Predictions of a model fitted to DFT (not first-principles results)

[ML-r²SCAN with HSE06 band edges] TiNi2Ga/InGaAs2(110) metal-semiconductor junction (remark: this method failed a lab check): n-SBH = -0.25 eV
[ML-r²SCAN with HSE06 band edges] Rh2P/H-terminated diamond(110) metal-semiconductor junction (remark: this method failed a lab check): n-SBH = 4.91 eV
[ML-r²SCAN with HSE06 band edges] ZrMo2/ZnO(000-1) metal-semiconductor junction (remark: this method failed a lab check): n-SBH = 0.14 eV
[ML-r²SCAN with HSE06 band edges] ScSi on H-terminated diamond(001) (remark: this method failed a lab check): n-SBH = 4.36 eV